Surrogate-model predictions

the La(001)/Ti-ended Mn5Si3-type Ti5Si3(0001) interface was studied in ML-r2SCAN+rVV10 (remark: this method has passed no lab check, and failed one on pairs that react), where its W_sep equals 2.49 J/m².

P-31c Ti3O(10-11) on a Pm-3m SmRh(110) substrate was studied in ML-r2SCAN+rVV10, where its W_sep equals 3.37 J/m².

Im-3m Fe(100) on a Fm-3m LaN(100) substrate was studied in ML-r2SCAN+rVV10 (remark: this method failed a lab check: work of separation), where its W_sep equals 1.52 J/m².

Within ML-r2SCAN+rVV10, P6/mmm AlB2(10-11) on Cmcm ZrSi2(010) is found to have a W_sep of 2.81 J/m².

Within ML-r2SCAN+rVV10, Pm-3m ScRh3(100) on an Im-3m Cs(110) substrate is found to have a W_sep of 1.25 J/m².

P-3m1 SiTe2(10-10) on a C2/c NdNbO4(22-1) substrate was studied in ML-r2SCAN+rVV10 (remark: this method failed a lab check: work of separation), where its W_sep equals 0.53 J/m².

C2/m Sc2Si2O7(010) on a P4_2/mnm NiF2(100) substrate was studied in ML-r2SCAN+rVV10, where its W_sep equals 1.01 J/m².

Within ML-r2SCAN+rVV10, Fd-3m PrMg2(100) on P63/mmc VP(10-10) is found to have a W_sep of 2.64 J/m².